# ML estimates

With ML-r²SCAN, we obtain for K2NaTiOF5 [I4mm, No. 107] an estimated smallest direct band-gap energy Eg,dir of 4.48 eV. With ML-r2SCAN+rVV10, we obtain for BiOCl (bismuthyl chloride) [R3m, No. 160] an estimated smallest direct band-gap energy Eg,dir of 3.30 eV. With ML-r²SCAN, we obtain for Ba2Ru7O18 [P-1, No. 2] an estimated smallest direct band-gap energy Eg,dir of 0.24 eV. Calculations on Ca4P2Se [Fd-3m] with ML-HSE06 yield an estimated smallest direct band-gap energy Eg,dir of 2.41 eV. With ML-r2SCAN+rVV10, we obtain for Li6O3Te2 [Pm-3m] an estimated smallest direct band-gap energy Eg,dir of 1.50 eV. Calculations on LiBe2GaS4 [I-42m, No. 121] with ML-HSE06 yield an estimated smallest direct band-gap energy Eg,dir of 4.25 eV. With ML-HSE06, we obtain for Ga7H14C24O22 [Aea2] an estimated smallest direct band-gap energy Eg,dir of 3.38 eV. Calculations on PbY6O4(PO4)4 [P-1, No. 2] with ML-r²SCAN yield an estimated smallest direct band-gap energy Eg,dir of 4.73 eV.